Surrogate-model predictions

Task: estimate the ML-estimated r2SCAN+rVV10 result for antifluorite Ir2P (100) on an orthorhombic Na2S5 (011) substrate (remark: this method failed a lab check: work of separation).
Answer: separation work 1.9 J/m2

Task: estimate the ML-estimated r2SCAN+rVV10 result for cubic ErSb (100) on a trigonal SrMg2Bi2 (0001) substrate (remark: this method failed a lab check: work of separation).
Answer: separation work 0.85 J/m2